These calculated values have been blurred a little, so none is exact.

The approximate r²SCAN+rVV10 with HSE06 band edges functional places the hole barrier from the lower sheet into the upper for Mo₀.₅W₀.₅Te₂/MoSe₂ bilayer (remark: this method failed a lab check: barrier for holes) at about -0.92 eV.
Evaluating the transition level above valence band (+2/+1) for La on Zr's site next to Sr on Hf's site in HfZrO4 (Pc, an ordered alloy) (remark: the host may rearrange around La_Zr–Sr_Hf(+2); the host may rearrange around La_Zr–Sr_Hf(+1)) with approximate PBE0 gives about 0.94 eV.
In the approximate DFT (r2SCAN) description of migration of the Pd_Ti–v_Ti pair in hcp Ti (P6₃/mmc), the vacancy formation energy is 2.35 eV.
Evaluating the electron barrier from the first layer into the second for the SiGe (Ge fraction 0.75)/Ge heterojunction grown on Ge(110) with approximate HSE06 with spin–orbit coupling gives about -0.13 eV.
For the activation energy of diffusion for migration of the Nb_Al–v_Al pair in fcc Al (Fm-3m), the approximate DFT (r2SCAN) value is about 2.81 eV.
Here the segregation energy from the bulk for Ge-site S at the junction of amorphous Ti₀.₅₀Ge₀.₅₀ with Ge (sample no. 1, layer 2, site no. 4, local environment: 1 Ti, 4 Ge) is given by approximate r²SCAN (VASP, relaxed) as about -1.26 eV.
According to approximate hybrid DFT (HSE06), the transition level above valence band (0/-1) for a complex of a Hf substitutional on Si and a Mg substitutional on Si (Hf_Si–Mg_Si) in low quartz (SiO₂) (remark: the host may rearrange around Hf_Si–Mg_Si(0)) equals 3.7 eV.
The approximate DFT (r2SCAN) result for the binding energy (positive if they attract) (As_C(0) + O_C(-1) → As_C–O_C(-1)) of a complex of an As substitutional and an O substitutional (As_C–O_C) in diamond (C) (remark: As_C–O_C(-1) is lower with its parts further apart) is about 4.66 eV.
If approximate r²SCAN+rVV10 with HSE06 band edges is used for the RuSi(110)/GaP(110) heterojunction, the resulting conduction offset (film less substrate) is about -0.71 eV.
The approximate hybrid DFT (HSE06) functional places the binding energy (positive if they attract) (between neutral defects) for a complex of a Mg substitutional on In and a S substitutional on P (Mg_In–S_P) in cubic InP (F-43m) at about 2.55 eV.
Entry for Ti₂AlN(0001) deposited on MnAs(10-10): approximate r²SCAN+rVV10 work of separation = 3.39 J/m².
For reference, the approximate HSE06 with spin–orbit coupling hole barrier from the first layer into the second for the InAs/GaAsSb (Sb fraction 0.8125) heterojunction grown on InAs(001) is about -0.31 eV.
Using approximate hybrid DFT (HSE06), we find that the transition level below conduction band (+2/+1) for O vacancy in cubic Y2O3 (Ia-3) is 2.0 eV.
Estimated electron barrier from the first layer into the second for the AlSb/MgSTe (Te fraction 0.5625) heterojunction grown on Al₀.₈₇₅Ga₀.₁₂₅Sb(110) (remark: this method failed a lab check: barrier for electrons) (approximate HSE06 with spin–orbit coupling): about -0.16 eV.
Based on approximate hybrid DFT (HSE06), the binding energy (positive if they attract) (between neutral defects) for a complex of a Si substitutional on Ge and a missing O atom (Si_Ge–v_O) in argutite (GeO₂) is estimated at about -0.12 eV.
Property: binding energy (positive if they attract) (between neutral defects); system: Si on Ge's site next to interstitial H in diamond-cubic Ge (Fd-3m); approximate hybrid DFT (HSE06) value: about -0.3 eV.
